| Formula | Symmetry | Functional | Energy separation between the two highest valence bands [eV] |
|---|---|---|---|
| zinc selenate | F-43m | ML-r²SCAN | 0.000 |
| Ca4SbTe2Br | I4/mmm | ML-r²SCAN+rVV10 | 0.012 |